# ML estimates for possibly hypothetical materials

Q: What does ML-r²SCAN give for Ac2YH8Pt (space group Pnma)?
A: The rigidity modulus is 35 GPa.

Q: What does ML-r2SCAN+rVV10 give for ordered InSb0.5P0.5 (space group I-42d)?
A: The rigidity modulus is 28 GPa.

Q: What does ML-r²SCAN give for Cu2ZnSi (space group R-3m)?
A: The rigidity modulus is 40 GPa.

Task: estimate the ML-r²SCAN result for CrAu8In2 (space group Immm).
Answer: rigidity modulus 23 GPa